Learned estimates of DFT results for possibly hypothetical materials (not simulated directly).

an ML model of a dielectric-dependent hybrid with spin–orbit coupling predicts that a KTaO3/SrHfO3 heterostructure (substrate: PbHf0.75Ti0.25O3(001)) (remark: this method failed a lab check) has a band offset CBM(SrHfO3) − CBM(KTaO3) of 2.37 eV.
an ML model of a dielectric-dependent hybrid with spin–orbit coupling gives a β-(Al0.375Ga0.625)2O3/β-(In0.125Ga0.875)2O3 heterostructure (substrate: β-Al0.5Ga1.5O3(010)) (remark: this method failed a lab check) a band offset CBM(β-In0.25Ga1.75O3) − CBM(β-Al0.75Ga1.25O3) of -1.07 eV.